Surrogate-model predictions for possibly hypothetical materials:

Sr3Mn2Pd2Sn4 [P-3m1] by ML-DFT (r2SCAN) (remark: without LO-TO splitting) => ω_max(Γ) 192 cm⁻¹